ML estimates for known or invented materials

LaPt6B2 (space group P6/mmm, #191)
functional: ML-r2SCAN meta-GGA
Q_LSP (−ε′/ε″) at 633 nm: 0.05

Mn8AgSbAs6 (space group Cmcm, #63)
functional: ML-r2SCAN meta-GGA
Q_LSP (−ε′/ε″) at 633 nm: 0.05

Mg2IrIn2 (space group I4/mmm, #139)
functional: ML-r2SCAN meta-GGA
Q_LSP (−ε′/ε″) at 633 nm: 0.84

Ta8Al (space group Fmmm, #69)
functional: ML-r2SCAN meta-GGA
Q_LSP (−ε′/ε″) at 633 nm: 0.29

Sr3Mg13Al4Au (space group C2/m, #12)
functional: ML-r2SCAN meta-GGA
Q_LSP (−ε′/ε″) at 633 nm: 0.66

Pd2FeLa (space group F-43m, #216)
functional: ML-r2SCAN meta-GGA
Q_LSP (−ε′/ε″) at 633 nm: 0.13

HoSc5Ti5Ru4Au (space group P-3m1, #164)
functional: ML-r2SCAN meta-GGA
Q_LSP (−ε′/ε″) at 633 nm: 0.00

Cl3Al8 (space group Immm, #71)
functional: ML-r2SCAN meta-GGA
Q_LSP (−ε′/ε″) at 633 nm: 0.16